tetragonal Ge2Ti2Ru (space group I4/mmm), (001) surface plane by ML-r2SCAN meta-GGA => workfunction 4.3 eV